Approximate values from a learned model for possibly hypothetical materials (not first-principles results).

ML-r2SCAN predicts that beryllium in molybdenum at 400 K has an intergranular segregation free energy of -1.4 eV.
ML-r2SCAN predicts that cadmium in copper at 700 K has an intergranular segregation free energy of -0.5 eV.
ML-r2SCAN predicts that chlorine in silver at 450 K has an intergranular segregation free energy of -0.5 eV.
ML-r2SCAN predicts that cadmium in nickel at 900 K has an intergranular segregation free energy of -0.7 eV.
ML-r2SCAN predicts that potassium in palladium at 800 K has an intergranular segregation free energy of -0.9 eV.
ML-r2SCAN predicts that beryllium in rhodium at 600 K has an intergranular segregation free energy of -0.6 eV.
ML-r2SCAN gives lanthanum in silver at 800 K an intergranular segregation free energy of -0.9 eV.
ML-r2SCAN gives technetium in tungsten at 900 K an intergranular segregation free energy of -0.6 eV.